These calculated values have been blurred a little, so none is exact

Calculations on the Ge<sub>Zr</sub>-Mg<sub>Zr</sub> complex in m-ZrO<sub>2</sub> with approximate hybrid DFT (HSE06) (remark: the host may rearrange around Ge_Zr–Mg_Zr(0)) yield a binding energy E<sub>b</sub> ((Ge<sub>Zr</sub>–Mg<sub>Zr</sub>)<sup>0</sup> formed from Ge<sub>Zr</sub><sup>0</sup> + Mg<sub>Zr</sub><sup>0</sup>, > 0 is attractive) of 0.91 eV.